At the ML-r²SCAN with hybrid band edges level, amorphous Ho0.7Mg0.3O1.35 on top of 4H-SiC (remark: a learned potential made the glass; this method failed a lab check; 4f levels left out) shows an electron tunneling barrier of -0.09 eV.
According to ML-r²SCAN+rVV10, a dilute Ge solute in P (space group Cmce) has an E_sol relative to the pure solute element of 0.67 eV.
According to ML-r²SCAN+rVV10, P-6m2 NbN(10-10) on Fd-3m Ge(110) (remark: this method failed a lab check) has an interface separation energy of 1.16 J m⁻².
At the ML-r2SCAN level, tetragonal Cs2Rb2SnBiAs (space group P4mm) shows a hole effective mass m_p* of 1.28 m_e.
At the ML-r2SCAN level, the Ni–Cu exchange defect in cubic nickel copper silicide (Ni2CuSi) (space group Fm-3m) (charge: 0) shows a defect formation energy E_form of a closely spaced antisite pair of 0.19 eV.
At the ML-r²SCAN+rVV10 level, NdY2P (space group R-3m) shows a Drude plasma energy ħΩ_p of 2.09 eV.
According to ML-HSE06, the (11-20) surface of Ga2AsP (space group R3m) (from the bulk band edges) has an E_vac − E_VBM of 5.40 eV.
At the ML-r2SCAN level, the (001) surface of Hf2Ga2NiO2 (space group P-4m2) shows a WF of 4.13 eV.
At the ML-r2SCAN level, orthorhombic SrCaZn2Pt4 intermetallic (space group Ima2) shows an E_form of -0.81 eV/atom.
According to ML-r²SCAN+rVV10, amorphous Si74Ca23Al3 oxynitride with 31% N (remark: a learned potential made the glass) has a formation energy E_f of -2.45 eV/atom.
At the ML-r²SCAN+rVV10 level, monolayer WSe2 on Au(111) shows a work of separation without relaxation of 0.62 J m⁻².
At the ML-r²SCAN+rVV10 level, Sr3Si2O7 (space group I4/mmm) shows a K_0 of 175 GPa.